Properties predicted by machine learning for known or invented materials (not simulated directly):

[ML-DFT-r2SCAN] Ca₄Cl₃O₂F (space group P2₁/c, No. 14), at 300 K: isotopically pure lattice thermal conductivity = 1.94 W/(m K)
[ML-r2SCAN+rVV10] a-Nb₂O₅-SnO₂ (molar ratio 47.1:52.9) (remark: a learned potential made the glass): density = 5.01 g/cm³
[ML-r2SCAN+rVV10] SrCaZnSbP (space group Cmc2₁, No. 36), at 300 K: isotopically pure lattice thermal conductivity = 2.27 W/(m K)
[ML-r2SCAN with HSE06's shift] a-SnO₂-Ga₂O₃-Al₂O₃-SiO₂ (molar ratio 65.5:14.5:6.7:13.3) (remark: a learned potential made the glass; this method failed a lab check): estimated Tauc gap = 2.82 eV
[ML-r2SCAN, quasi-harmonic to first order] ZrTa₂Mo (space group Immm, No. 71): mean linear thermal expansion at 300 K by r2SCAN = 6.1 10⁻⁶/K
[ML-r2SCAN+rVV10 with HSE06 band edges] Ti₃Al(202̄1) (P6₃/mmc)/Bi₂Te₂S(0001) (R3̄m) (remark: this method failed a lab check): electron barrier = -0.63 eV
[ML-r2SCAN+rVV10] a-W₅₅N₃₆H₉ (mass density 2.796 g cm⁻³) (remark: a learned potential made the glass): Young's modulus = 356 GPa
[ML-DFT-HSE06] K₃SbO₃ (space group I4̄3m, No. 217), vacancy on the potassium sublattice (VK) (remark: further charges may be stable): transition level above valence band (0/-1) = 0.83 eV
[ML-DFT-PBEsol] Mo₂SeAg (space group P6₃/mmc, No. 194): energy of formation = 0.02 eV per atom
[ML-DFT-r2SCAN] Ra₂Mg₂₀Ti₂In (space group R3m, No. 160): estimated band gap = 0.00 eV
[ML-r2SCAN+rVV10] BaVSe₄ (space group P4/nbm, No. 125), (101) face: surface energy = 0.40 J/m²
[ML-r2SCAN with HSE06 band edges] HgTaO₃F (space group P1̄, No. 2), tantalum on the mercury site (TaHg) (remark: further charges may be stable): transition level above valence band (0/-1) = 3.91 eV